Estimated by a model fitted to DFT

Q: What does ML-HSE06 give for W on the Si site paired with a Si vacancy in charge state -1 in 3C-SiC?
A: The rate-limiting migration barrier is 4.25 eV.